Machine-learning estimates, not calculations

When cubic ScPd₃(110) on cubic InSb(110) is calculated with ML-r2SCAN+rVV10 (remark: this method failed a lab check: work of separation), the work of separation is 2.27 J/m².